MoUFrF$_{11}$ [R$\bar{3}$, rhombohedral]
functional: ML-r²SCAN+U
hole mass: 33 m_e